Estimated by a model fitted to DFT

| Compound | Space group | Case | Theory | Remark | Result |
|---|---|---|---|---|---|
| β-Ga2O3 | C2/m | nearest-neighbor pair of Se in place of one O atom and Fe in place of one Ga atom | ML-predicted HSE06 | shallow levels aren't counted | transition level above valence band (+2/0) 1.49 eV |
| α-quartz SiO2 | - | 1NN complex of Al at a site normally held by Si with the N_O substitutional defect | surrogate HSE06 | - | complex binding energy, Al_Si(0) + N_O(0) → Al_Si–N_O(0) 1.55 eV |
| rock-salt MgO | - | complex of Na at a Mg site and a Cr atom at an interstitial site | ML-predicted HSE06 | shallow levels aren't counted | ε(0/-1) above the valence band maximum 5.53 eV |
| wurtzite ZnO | - | first-neighbour pair formed by a single Cl atom replacing O and Br substituting for O | ML-HSE06 | - | binding energy evaluated at the valence band's top -0.46 eV |
| beta-Si3N4 | - | Ag_Si-B_Si complex | ML-HSE06 | - | binding energy (positive if they attract) (Ag_Si(0) + B_Si(0) → Ag_Si–B_Si(0)) 0.99 eV |
| zinc-blende InP | - | 1NN complex of one K atom in an interstitial position with the W-on-In substitution | ML-estimated HSE06 | shallow levels aren't counted | location of ε(+2/+1) above the valence band edge 0.95 eV |
| rhombohedral LaAlO3 | - | mobile interstitial Ni with charge +3 | surrogate r2SCAN | - | migration barrier 2.64 eV |
| cubic diamond (C) | - | As_C-Cu_i complex | ML-HSE06 | shallow levels aren't counted | charge transition level (+1/0) below the conduction band minimum 2.62 eV |
| 4H-SiC | P63mc | P_Si-Ti_C pair | ML-estimated HSE06 | - | pair binding energy at total charge 0 1.5 eV |
| wurtzite BeO | P63mc | Si_Be substitution beside C in place of one Be atom | ML-HSE06 | shallow levels aren't counted | ε(+4/+2) referenced to the valence band edge 3.61 eV |
| SiGe, ordered as zinc blende (the real alloy is random) | - | interstitial cobalt beside gallium on the germanium site | ML-predicted HSE06 | - | binding energy (positive if they attract) (Ga_Ge(-1) + Co_i(+1) → Ga_Ge–Co_i(0)) 0.51 eV |
| α-Al2O3 | R-3c | extra K atom between lattice sites in the first coordination shell of substitutional Ti on the Al site | surrogate HSE06 | - | complex binding energy, Ti_Al(-1) + K_i(-1) → Ti_Al–K_i(-2) 0.63 eV |
| monoclinic HfO2 | P21/c | Cd in place of one Hf atom paired with Li in place of one Hf atom | estimated HSE06 | shallow levels aren't counted | ε(-2/-3) above the valence band maximum 1.75 eV |
| wurtzite GaN | P63mc | substitutional Cd on the Ga site directly beside an interstitial K atom | ML-estimated HSE06 | - | neutral binding energy 3.37 eV |
| ZnS | F-43m | Be substituting Zn and migrating via a Zn vacancy with charge -2, zinc-blende | surrogate r2SCAN | - | migration barrier 1.53 eV |
| bulk 2H-tungsten disulphide | #194 | interstitial vanadium diffusion, net charge 0 | surrogate r²SCAN | - | migration barrier 1.46 eV |